Surrogate-model predictions

MgSb2O6(100)/Ag2O(100) junction
functional: ML-estimated r2SCAN+rVV10
work of interfacial separation: 1.65 J/m²

cubic TaN(100)/LiI(100) junction
functional: ML-estimated r2SCAN+rVV10
remark: this method failed a lab check: work of separation
work of interfacial separation: 0.51 J/m²

Ga(100)/BeSiN2(010) junction
functional: ML-estimated r2SCAN+rVV10
remark: this method failed a lab check: work of separation
work of interfacial separation: 1.35 J/m²

AlN(10-10)/monoclinic BiVO4(110) junction
functional: ML-estimated r2SCAN+rVV10
work of interfacial separation: 1.52 J/m²

Fd-3m SrPd2(100) on R-3m Bi(0001)
functional: ML-estimated r2SCAN+rVV10
work of interfacial separation: 1.4 J/m²

PtTe(0001)/ZnSe(111)A junction
functional: ML-estimated r2SCAN+rVV10
remark: this method failed a lab check: work of separation
work of interfacial separation: 0.52 J/m²

Pm-3m YPd3(100) on Fm-3m Au(100)
functional: ML-estimated r2SCAN+rVV10
work of interfacial separation: 3.59 J/m²

P63/mmc Os(0001) on P-3m1 PtS2(0001)
functional: ML-estimated r2SCAN+rVV10
remark: this method failed a lab check: work of separation
work of interfacial separation: 1.65 J/m²

Zr(10-11)/ZrTe(10-11) junction
functional: ML-estimated r2SCAN+rVV10
work of interfacial separation: 2.67 J/m²

ThOS(001)/AgAlS2(101) junction
functional: ML-estimated r2SCAN+rVV10
work of interfacial separation: 0.6 J/m²

Pd5B2(100)/Lu2WO6(101) junction
functional: ML-estimated r2SCAN+rVV10
remark: this method failed a lab check: work of separation
work of interfacial separation: 1.42 J/m²

WC(11-20)/AlF3(10-14) junction
functional: ML-estimated r2SCAN+rVV10
remark: this method failed a lab check: work of separation
work of interfacial separation: 1.42 J/m²

HfN(100)/Tl2PtCl6(100) junction
functional: ML-estimated r2SCAN+rVV10
remark: this method failed a lab check: work of separation
work of interfacial separation: 0.95 J/m²

V3Sb(111)/Ag2SiS3(10-1) junction
functional: ML-estimated r2SCAN+rVV10
remark: this method failed a lab check: work of separation
work of interfacial separation: 2.15 J/m²

Mo(110) on a Zr-terminated ZrB2(0001) (aluminium diboride type) substrate
functional: ML-estimated r2SCAN+rVV10
remark: this method has passed no lab check, and failed one on pairs that react
work of separation (WoS): 4.65 J/m²

Ti5Al2C3(0001)/KLaO2(10-14) junction
functional: ML-estimated r2SCAN+rVV10
remark: this method failed a lab check: work of separation
work of interfacial separation: 1.3 J/m²